Neural-network predictions for possibly hypothetical materials:

With ML-HSE06 + SOC, we obtain for a MgxZn1−xO (x = 0.125)/In0.1875Al0.5Ga0.3125N heterostructure, (0001) orientation, at the in-plane lattice constant of GaN (remark: this method failed a lab check) a VBM of Mg0.125Zn0.875O relative to In0.1875Al0.5Ga0.3125N of 0.12 eV.